* HfBa₂O₄ in #154: ML-r2SCAN0 static relative permittivity 17.4
* CdAl3As3Se in Pmn21: ML-HSEsol static relative permittivity 10.0
* Cs4Cd5PdS8 in C2: ML-r2SCAN and r2SCAN+rVV10 static relative permittivity 9.7
* KNaGeN2 in P21/c: ML-r2SCANh static relative permittivity 9.9
* Ca₆P₃N in #148: ML-r2SCAN and r2SCAN+rVV10 static relative permittivity 11.5
* Mo₄TiCdCs₂O₁₆ in #2: ML-r2SCAN meta-GGA static relative permittivity 10.0
* Sc₂Ca₄NaB₈O₁₈ICl₂ in #102: ML-r2SCAN meta-GGA static relative permittivity 8.4
* Zr₂Al₂O₇ in #15: ML-r2SCAN meta-GGA static relative permittivity 9.9
* Mg(OH)2·H2O in Cc: ML-r2SCAN meta-GGA static relative permittivity 5.15
* Lu₄Y₃LaO₁₂ in #6: ML-HSE06 hybrid DFT static relative permittivity 26.2
* RbAuO in I4/mmm: ML-r2SCAN and r2SCAN+rVV10 static relative permittivity 6.14
* Rb5Pr4Si4O16F in I-4: ML-r2SCAN meta-GGA static relative permittivity 10.9
* ScGa₂F₉ in #164: ML-r2SCAN+U and HSE06 static relative permittivity 6.12
* AsNbO₅ in #19: ML-HSE06 hybrid DFT static relative permittivity 15.1
* Al₄GaSb₅ in #44: ML-r2SCAN meta-GGA static relative permittivity 12.3
* MgCa₄Te₅ in #166: ML-r2SCAN and r2SCAN+rVV10 static relative permittivity 12.7
* Sr2HfSnO6 in C2: ML-r2SCAN meta-GGA static relative permittivity 19.5
* Bi4Te3Se3O18 in F222: ML-r2SCAN meta-GGA static relative permittivity 25.6
* La2W3O12 in P-421m: ML-r2SCAN0 static relative permittivity 6.9
* V₂SrO₆ in #14: ML-r2SCAN meta-GGA static relative permittivity 30.8
* Ga₂Li₂TeSe₃ in #14: ML-r2SCAN and r2SCAN+rVV10 static relative permittivity 8.3
* Sc₄Se₃Te₃ in #146: ML-r2SCAN and PBEsol+U static relative permittivity 27.3
* V₇GaBa₂₄O₄₀ in #119: ML-r2SCAN+U and HSE06 static relative permittivity 24.4
* CdV4O11 in Cmcm: ML-r2SCAN meta-GGA static relative permittivity 12.9